Rough figures, taken from calculations and perturbed at random

## α-Al2O3, single Ga atom replacing Al as a nearest neighbour of Zn at a site normally held by Al
approximate HSE06 results
binding energy when E_F lies at mid-gap: 0.07 eV

## 4H-SiC, Ge_Si-F_i pair
approximate HSE06 results
binding energy (positive if they attract) (between neutral defects): 0.08 eV